Values estimated by a neural network for real and hypothetical materials.

Q: What does ML-r2SCAN give for Al8V6Fe8RuRh (space group C2/m)?
A: The density of states at the Fermi level is 0.379 per eV per atom.

Q: What does ML-r2SCAN give for Ni4Te3O (space group Pmn21)?
A: The density of states at the Fermi level is 0.568 per eV per atom.

Task: estimate the ML-r2SCAN result for Pd2MoPt (space group Cmcm).
Answer: density of states at the Fermi level 0.704 per eV per atom

Task: estimate the ML-r2SCAN result for Ru4AlSi3 (space group Im-3m).
Answer: density of states at the Fermi level 0.188 per eV per atom

Q: What does ML-r2SCAN give for Ca2Au4InCd3 (space group P-4m2)?
A: The density of states at the Fermi level is 0.406 per eV per atom.

Q: What does ML-r2SCAN give for Ca3MgCu (space group P21)?
A: The density of states at the Fermi level is 0.73 per eV per atom.

Q: What does ML-r2SCAN give for WMnAs (space group P21/m)?
A: The density of states at the Fermi level is 0.485 per eV per atom.

Task: estimate the ML-r2SCAN result for Mg5Pt9Si7 (space group P-6).
Answer: density of states at the Fermi level 0.233 per eV per atom